Estimated by a model fitted to DFT

orthorhombic Nb2C(100) deposited on B27-TiB(101) | ML-predicted r2SCAN+rVV10 | work of separation: 5.65 J/m²
P21/m Nb2Se3(10-1) on Fd-3m Lu2Sn2O7(110) | ML-predicted r2SCAN+rVV10 (remark: this method failed a lab check: work of separation) | work of separation: 1.04 J/m²
Ca(111) on a LaScO3(100) (orthorhombic perovskite type) substrate | ML-predicted r2SCAN+rVV10 (remark: this method failed a lab check: a work of adhesion's change between two substrates) | work of separation: 1.27 J/m²
La(001) on a TaC(001) (rock salt type) substrate | ML-predicted r2SCAN+rVV10 (remark: this method has passed no lab check, and failed one on pairs that react) | work of separation: 2.28 J/m²
fcc Rh(110) deposited on tetragonal CuAu(110) | ML-predicted r2SCAN+rVV10 | work of separation: 3.68 J/m²
B2 TiTc(110) deposited on tetragonal TiAl(101) | ML-predicted r2SCAN+rVV10 | work of separation: 4.6 J/m²
fcc Ni(111) deposited on tetragonal Nb5Si3(101) | ML-predicted r2SCAN+rVV10 | work of separation: 4.08 J/m²
cubic CdS(110) deposited on rhombohedral Al2O3(0001) | ML-predicted r2SCAN+rVV10 | work of separation: 1 J/m²